Estimates for ideal, clean interfaces

Calculations on rhombohedral BaSnF₆(101̄0) on an orthorhombic SrCO₃(101) substrate with ML-r²SCAN+rVV10 yield a work of interfacial separation of 0.39 J/m².

With ML-r²SCAN+rVV10, we obtain for orthorhombic HfTe₅(010) on a face-centered cubic Rh(110) substrate a work of interfacial separation of 2.04 J/m².